Machine-learning estimates for known or invented materials

Compound & Symmetry & Theory & E$_{form}$ [eV/atom] \\
\hline
Li$_{2}$KBiCl$_{6}$ & R3 & ML-r²SCAN & -1.8 \\